## C36 Mn1 Si35 (No. 156)
ML-r2SCAN results
formation energy: -0.2 eV/atom